Estimates, from a fitted model

For each compound: ML-estimated bandgap [electron volts]; ML-estimated formation enthalpy [eV/atom]; ML-estimated indentation hardness [GPa]; ML-estimated highest Raman-active frequency [cm⁻¹]; ML-estimated Debye temperature θ_D [K]
GdTiAgS4 0.98 -1.5 2.41 386 260
Rb2In2B2W4S19 2.24 -0.67 2.09 772 180
In2S0.06Te1.94O 1.14 -0.8 1.75 595 160
Ge0.58Ti0.42Se2 0.92 -0.69 2.02 345 210
I4/mmm CaSbIO2 3.27 -2.0 2.17 616 220
Ama2 SrCdGeSe4 2.48 -1.0 2.13 291 200
LaSbCl8 3.17 -1.5 0.85 381 160
CoGeP2 0.58 -0.32 9.9 419 490
KIn(SnSe3)2 1.82 -0.66 1.37 254 160
Tl0.3Y0.7S 2.08 -2.0 2.40 291 240
P-1 Rb3Pr3P4S15.2O0.8 3.09 -1.4 2.03 666 220
Li3OBr0.26I0.74 4.86 -1.8 1.69 566 350
Cs2AlHg2F9 4.53 -2.7 1.89 611 190
BaMg2N2 2.32 -0.8 7.0 510 450
SmAlS3 2.76 -1.9 3.93 442 350
CoBi4CuO8 1.71 -1.2 3.64 642 250
VInBi3BrO8 2.33 -1.7 3.06 815 240
Nd8Sb2S15 2.08 -1.9 2.81 335 280
MgZn0.06Pb1.94WO6 3.27 -2.0 5.5 854 310
Ga1.67Sb0.33Te0.15 0.74 -0.12 2.64 216 220
CrB2(FeO2)6 1.20 -1.9 8.1 1113 510
TlPS2 2.41 -0.33 0.55 511 160
SrZnSn2As4 0.66 -0.44 3.52 243 240
La2SnS5 1.50 -1.8 3.15 339 300